Machine-learning estimates, not calculations

A15 Cr3Si(111) deposited on hexagonal Zr(0001) by surrogate r²SCAN+rVV10 → work of separation (WoS) 4.95 J m⁻²
tetragonal Ba2Nb5O9(001) deposited on tetragonal TiAlN2(001) [rock salt (100)] by surrogate r²SCAN+rVV10 → work of separation (WoS) 3.05 J m⁻²
layered boron nitride-structured BN(0001) covered by K(110) by surrogate r²SCAN+rVV10 (remark: this method failed its lab check) → interfacial cleavage energy 0.2 J m⁻²
orthorhombic Ti9Se2(010) deposited on cubic Mo3Ge(100) by surrogate r²SCAN+rVV10 → work of separation (WoS) 3.27 J m⁻²
C15 YPt2(111) deposited on pyrite-type PdSb2(111) by surrogate r²SCAN+rVV10 → work of separation (WoS) 2.78 J m⁻²
cubic RuAl(110) deposited on hexagonal TaSi2(0001) by surrogate r²SCAN+rVV10 → work of separation (WoS) 4.85 J m⁻²
Ibam Ba2ZnSb2(010) on P-421m BaSe3(001) by surrogate r²SCAN+rVV10 → work of separation (WoS) 0.82 J m⁻²
antifluorite Mg2Si(110) deposited on cubic NaF(100) by surrogate r²SCAN+rVV10 → work of separation (WoS) 0.47 J m⁻²
orthorhombic NiGe(001) deposited on pyroxene-type BiGaO3(001) by surrogate r²SCAN+rVV10 (remark: this method failed a lab check: work of separation) → work of separation (WoS) 1.05 J m⁻²
fcc Au(111) deposited on rock-salt NaI(100) by surrogate r²SCAN+rVV10 (remark: this method failed a lab check: work of separation) → work of separation (WoS) 0.47 J m⁻²
P4132 Nb3Al2C(100) on P-421m AgYTe2(100) by surrogate r²SCAN+rVV10 (remark: this method failed a lab check: work of separation) → work of separation (WoS) 1.76 J m⁻²
tetragonal Hf2Ge(101) deposited on tetragonal Cs2HgO2(001) by surrogate r²SCAN+rVV10 (remark: this method failed a lab check: work of separation) → work of separation (WoS) 1.62 J m⁻²